Properties predicted by machine learning for known or invented materials

With ML-r²SCAN, we obtain for Al2Zn2Cu3Sb3Se11 [Cmcm] a VB1–VB2 splitting of 0.002 eV.
With ML-r²SCAN+rVV10, we obtain for CaSb<sub>2</sub>F<sub>8</sub> [C2/m] a VB1–VB2 splitting of 0.208 eV.
With ML-r²SCAN, we obtain for ScGa<sub>7</sub>Ge<sub>8</sub>Sb<sub>8</sub>S<sub>6</sub>O<sub>42</sub> [R3] a VB1–VB2 splitting of 0.006 eV.
Calculations on Mg2ZnGeF8 [P2/m] with ML-r²SCAN yield a VB1–VB2 splitting of 2.032 eV.
Calculations on Rb<sub>2</sub>NaI<sub>3</sub> [C2] with ML-r²SCAN+rVV10 yield a VB1–VB2 splitting of 0.003 eV.
With ML-r²SCAN+rVV10, we obtain for C12H8N6 [P21/c] a VB1–VB2 splitting of 0.001 eV.
Calculations on RbHI2 [R3] with ML-r²SCAN+rVV10 yield a VB1–VB2 splitting of 0.007 eV.
Calculations on ordered Sc<sub>0.75</sub>In<sub>0.25</sub>N [Cmmm] with ML-r²SCAN yield a VB1–VB2 splitting of 0.004 eV.
With ML-r²SCAN, we obtain for CaGeF<sub>6</sub> [Fm-3m] a VB1–VB2 splitting of 0.000 eV.
Calculations on CdSiSeS<sub>5</sub> [P-1] with ML-r²SCAN+rVV10 yield a VB1–VB2 splitting of 0.126 eV.
Calculations on ordered Cs<sub>0.5</sub>K<sub>0.5</sub>ClO<sub>4</sub> [P-1] with ML-r²SCAN yield a VB1–VB2 splitting of 0.006 eV.
With ML-r²SCAN, we obtain for Cd<sub>3</sub>Sb<sub>9</sub>PtF<sub>47</sub> [P-1] a VB1–VB2 splitting of 0.061 eV.
With ML-r²SCAN, we obtain for Rb<sub>2</sub>ZrSi<sub>2</sub>O<sub>7</sub> [P2<sub>1</sub>/m] a VB1–VB2 splitting of 0.004 eV.
With ML-r²SCAN+rVV10, we obtain for C<sub>14</sub>H<sub>14</sub>O<sub>7</sub>Zn [P2<sub>1</sub>] a VB1–VB2 splitting of 0.015 eV.
With ML-r²SCAN, we obtain for Na<sub>2</sub>NbO<sub>2</sub>(AsO<sub>4</sub>) [C2/c] a VB1–VB2 splitting of 0.002 eV.
Calculations on Si<sub>15</sub>H<sub>16</sub>Cl<sub>2</sub>Se<sub>2</sub>S [P-1] with ML-r²SCAN+rVV10 yield a VB1–VB2 splitting of 0.024 eV.